NiMg2Si2 (space group P4/mbm, no. 127), (211) surface by ML-r2SCAN+rVV10 => work function 4.1 eV